Properties predicted by machine learning for known or invented materials (not first-principles results).

Crystal	Space group	Functional	m_h* [mₑ]
BeIn₂Se₄	I4̄2m, no. 121	ML-r2SCAN+rVV10	0.75